{"compound": "manganese aluminum gallium oxide Mn12AlGa7O32", "space_group": "#139", "method": "ML-r2SCAN+U", "bulk modulus [GPa]": 183}